Surrogate-model predictions for real and hypothetical materials:

Rb6LiClF6 (space group Pmmn, orthorhombic) by ML-r²SCAN => hole effective mass mh* 7.0 mₑ
non-crystalline silicon barium titanium oxide (Ba/(Si+Ba+Ti) = 0.22, Ti/(Si+Ba+Ti) = 0.08) by ML-r²SCAN (remark: a learned potential made the glass) => low-frequency dielectric constant 7.33